Ba2Cu3Sn5 (Ibam) / ML-GGA-PBEsol / electron-phonon resistivity at 300 K 28.9 uOhm cm